Estimated by a model fitted to DFT

Within ML-estimated HSE06, tantalum hopping via vacancies in SiC (space group P63mc) (4H, on Si's site, paired with a vacancy of Si, charge +3) is found to have a migration enthalpy of 4.83 eV.